Estimates, from a fitted model

# ML-estimated total thermal conductivity [W/mK]
zirconium cobalt silicide (ZrCoSi₅) is 22
magnesium vanadium silver oxide (MgV₃AgO₉) [Pcca, no. 54] is 1.7
RbBiSeO is 0.72
CaS₀.₈O₀.₂ is 7.8
TlInP₂S₆ is 0.9
Al₂Si₂S₇ is 3.0
vanadium palladium sulfide (V₂PdS₆) is 13
FeAgSeO is 2.6